# Values estimated by a neural network for real and hypothetical materials (not simulated directly)

- Sc$_{8}$Ag$_{2}$Cu (C2/m): ML-r2SCAN largest spin magnetic moment in an atom-centered sphere 0.31 μB
- Li$_{2}$AlCrO$_{4}$ (P2/m): ML-r2SCAN+U largest spin magnetic moment in an atom-centered sphere 2.41 μB
- Sc$_{3}$Zr$_{3}$MnBi$_{2}$ (P$\bar{6}$2m): ML-r2SCAN largest spin magnetic moment in an atom-centered sphere 3.04 μB
- Er$_{2}$Co$_{3}$NiGe$_{4}$ (P$\bar{4}$m2): ML-r2SCAN (remark: 4f moments left out) largest spin magnetic moment in an atom-centered sphere 1.14 μB
- VCo$_{5}$In$_{4}$ (P4/mmm): ML-r2SCAN largest spin magnetic moment in an atom-centered sphere 1.54 μB
- olivine Mn$_{2}$GeS$_{4}$: ML-r2SCAN largest spin magnetic moment in an atom-centered sphere 4.35 μB
- HfMo$_{2}$Sb (Ama2): ML-r2SCAN largest spin magnetic moment in an atom-centered sphere 0.29 μB
- Ra3LaMn2O8 (Amm2): ML-r2SCAN+U largest spin magnetic moment in an atom-centered sphere 3.26 μB